Crystal, Space group, Functional, Bulk elastic modulus [GPa]
rhombohedral BaNd2O4, R-3m, ML-r2SCAN+U, 113